{"formula": "Hf2GdO5", "sg": "Pbam", "xc": "ML-r2SCAN+U and HSE06", "static dielectric constant ε_0": 20}
{"formula": "ordered Mg0.5Cd0.25Zn0.25Se", "sg": "I-42m", "xc": "ML-r2SCAN+rVV10", "remark": "without LO-TO splitting", "maximum zone-center phonon frequency (no LO-TO splitting) [1/cm]": 294}